Calculated results with some random noise added

- alpha-Al₂O₃ in R-3c, Ga-Ti pair (Ga_Al–Ti_Al): approximate HSE06 hybrid DFT binding energy (neutral pair from neutral constituents, positive means attraction) 0.12 eV
- GaN, Ca-Zn pair (Ca_Ga–Zn_Ga): approximate HSE06 hybrid DFT binding energy (Ca_Ga⁰ + Zn_Ga⁻ -> (Ca_Ga–Zn_Ga)⁻, positive means attraction) 0.23 eV
- GaAs, migration of the Se_As–V_As pair, charge state +2: approximate HSE06 hybrid DFT (remark: The guest and the vacancy have formal charges of one sign, so they may repel, and be kept together only by the definition) energy barrier for three-dimensional migration 2.36 eV
- diamond cubic Si in Fd-3m, C on Si's site next to interstitial F: approximate HSE06 hybrid DFT binding energy (C_Si⁰ + Fᵢ⁻ -> (C_Si–Fᵢ)⁻, positive means attraction) 0.35 eV
- monoclinic HfO₂ in P2₁/c, La-Si pair (La_Hf–Si_Hf): approximate HSE06 hybrid DFT binding energy (EF at midgap, positive means attraction) 0.89 eV
- zircon-type HfSiO₄, Si-Si pair (Si_Hf–Si_Hf): approximate HSE06 hybrid DFT trap level Et − Ev (2+/+) 0.36 eV
- AlN, O on the N site: approximate HSE06 hybrid DFT trap level Et − Ev (+/-) 4.75 eV
- beta-Si₃N₄ in P6₃/m, C-Ge pair (C_Si–Ge_Si): approximate HSE06 hybrid DFT (remark: the host may rearrange around C_Si–Ge_Si(-4); some electrons of C_Si–Ge_Si(-4) may be the host's own; C_Si–Ge_Si(-4) may not be converged) binding energy (C_Si²⁻ + Ge_Si²⁻ -> (C_Si–Ge_Si)⁴⁻, positive means attraction) 0.22 eV
- wurtzite BeO in P6₃mc, beryllium divacancy (V_Be–V_Be): approximate HSE06 hybrid DFT (remark: v_Be–v_Be(+2) can rearrange into a lower defect; v_Be–v_Be(+1) can rearrange into a lower defect; the host may rearrange around v_Be–v_Be(+1); v_Be–v_Be can rearrange into a lower defect) trap level Et − Ev (2+/+) 0.22 eV
- cubic Sc₂O₃, Mg-H pair (Mg_Sc–Hᵢ): approximate HSE06 hybrid DFT binding energy (Mg_Sc⁻ + Hᵢ⁻ -> (Mg_Sc–Hᵢ)²⁻, positive means attraction) -0.48 eV
- ZnTe, H-H pair (Hᵢ–Hᵢ): approximate HSE06 hybrid DFT binding energy (EF at midgap, positive means attraction) 3.1 eV
- 2H-WSe₂, Mo-H pair (Mo_W–Hᵢ): approximate HSE06 hybrid DFT trap level Et − Ev (+/0) 0.96 eV
- InGaZnO₄ in P2/m, Si-O pair (Si_Ga–Oᵢ), ordered alloy phase: approximate HSE06 hybrid DFT binding energy (EF at midgap, positive means attraction) -0.45 eV
- 4H-SiC in P63mc, Be on Si's site next to P on C's site: approximate HSE06 hybrid DFT trap level Et − Ev (+/0) -0.15 eV
- alpha-quartz SiO2 in P3221, As on Si's site next to a vacancy of Si: approximate HSE06 hybrid DFT (remark: As_Si–v_Si(-3) may not be converged; the host may rearrange around v_Si(-2)) binding energy (As_Si⁻ + V_Si²⁻ -> (As_Si–V_Si)³⁻, positive means attraction) 2.23 eV
- rutile TiO₂, Al-Ga pair (Al_Ti–Ga_Ti): approximate HSE06 hybrid DFT (remark: sensitive to the host's soft mode; the host may rearrange around Al_Ti–Ga_Ti(+1)) trap level Et − Ev (+/0) 0.42 eV
- h-BN, C-C pair (C_B–C_N): approximate HSE06 hybrid DFT trap level Et − Ev (+/0) 1.02 eV
- ZnS in F-43m, interstitial Sb (Sbᵢ) diffusion, zinc-blende, charge state -1: approximate r2SCAN meta-GGA (remark: In r2SCAN a form with the displaced host atom further from the guest, or the host further rearranged, lies up to 0.2 eV below the lowest compact form) energy barrier for three-dimensional migration 0.17 eV
- ZrSiO₄ in I4₁/amd, oxygen–zirconium divacancy (V_O–V_Zr): approximate HSE06 hybrid DFT (remark: v_O–v_Zr(-4) may not be converged; v_Zr(-4) may not be converged) binding energy (Fermi level at the host's own trapped electron's level, positive means attraction) 0.21 eV
- monoclinic ZrO2 in P21/c, Al on Zr's site next to Al on Zr's site: approximate HSE06 hybrid DFT (remark: the host may rearrange around Al_Zr–Al_Zr(+1); a lower state of Al_Zr–Al_Zr(+1) may be missing) trap level Et − Ev (+/0) 0.93 eV
- GeO₂ in P3₁21, interstitial He (Heᵢ) diffusion, α-quartz, charge state 0: approximate r2SCAN meta-GGA migration energy barrier along the [0 0 1] direction 0.64 eV
- beta-Ga₂O₃, In-Li pair (In_Ga–Li_Ga): approximate HSE06 hybrid DFT (remark: the host may rearrange around In_Ga–Li_Ga(+1)) trap level Et − Ev (+/0) 1.26 eV